| Formula | Symmetry | Theory | Result |
|---|---|---|---|
| MgCdSnO4 | Imma, #74 | ML-r²SCAN | optical dielectric constant calculated with r2SCAN 3.76 |
| Ti3V2O9 | C2/c | ML-HSE06 | high-frequency relative permittivity 5.94 |
| Dy6OsO12 | R-3 | ML-r²SCAN and HSE06 | high-frequency relative permittivity 4.48 |
| PbGdF5 | C2/c | ML-HSE06 | high-frequency relative permittivity 2.73 |
| MgPbF6 | P42/nmc, #137 | ML-r²SCAN | optical dielectric constant calculated with r2SCAN 2.30 |
| BaTiGa3Ge3O13 | P21/c | ML-HSE06 | high-frequency relative permittivity 3.15 |
| NaNdS2 | R-3m | ML-HSE06 | high-frequency relative permittivity 4.79 |
| Zn2O(SO4) | C2/m, #12 | ML-HSE06 | high-frequency relative permittivity 2.76 |
| SrAuSb | F-43m, #216 | ML-r²SCAN | high-frequency relative permittivity 18.8 |
| ordered Hg0.75Zn0.25S | P-43m, #215 | ML-r²SCAN and r²SCAN+rVV10 | high-frequency relative permittivity 8.5 |
| CoLiBe2C2 | P63/mmc, #194 | ML-r²SCAN | optical dielectric constant calculated with r2SCAN 12.2 |
| Li4CaGd2Al2N6 | C2/m, #12 | ML-r²SCANh | high-frequency relative permittivity 5.33 |